Rough figures, taken from calculations and perturbed at random.

The pairing energy (neutral pair from neutral constituents, energy released on pairing) that approximate HSE06 assigns to the Hf(Zr)-La(Zr) associate in monoclinic ZrO2 (P2_1/c, monoclinic) is about -0.17 eV.
Approximate r2SCAN+rVV10 with HSE06 band edges predicts the n-type SBH for the NbS2/1L GaS contact (remark: this method failed a lab check: a barrier's change between two contacts, against spectra) to be about 2.25 eV.
Note that the approximate PBE0 charge-state transition level (−/3−) referenced to the VBM for the Ta(Hf)-Zr(Hf) associate in ferroelectric orthorhombic HfO2 is about 5.74 eV.
The acceptor ionization energy (0/−) obtained with approximate HSE06 for the Si(Zr) defect in m-ZrO2 is about 5.0 eV.
This section concerns migration of the iron interstitial in GeO2 (P3_121, trigonal, α-quartz, charge state +3, unpaired electrons: 5), whose migration energy along [0 0 1] in approximate HSE06 is about 0.02 eV.
In this work, the maximum E_saddle among steps that move the dopant for Va(Ga)-mediated Be(Ga) diffusion in GaN (charge state -4) (remark: The guest and the vacancy have formal charges of one sign, so they may repel, and be kept together only by the definition) at the approximate HSE06 level is 2.2 eV.
Our approximate HSE06 estimate of the pairing energy (Zr(Si)⁰ + O(i)⁰ ⇌ (Zr(Si)-O(i))⁰, energy released on pairing) for the Zr(Si)-O(i) associate in low quartz (SiO2) is about 0.43 eV.
The approximate HSE06 value of the impurity segregation energy (interface minus bulk In0.5Ga0.5As) for selenium sitting on arsenic or phosphorus sites where the In0.5Ga0.5As layer meets the underlying InP(001) (1.43×10¹⁴ cm⁻²) is about 0.1 eV.
Approximate r2SCAN+rVV10 with HSE06 band edges n-type SBH for As2S3 (010) (P2_1/c) contacted by AuSn (10-10) (P6_3/mmc) (remark: this method failed a lab check: a barrier's change between two metals on one substrate): about 1.40 eV.
As for the F(O)-Ge(Zr) associate in baddeleyite (ZrO2), the metastable donor ionization energy (+/0) with approximate HSE06 comes out at 1.66 eV.
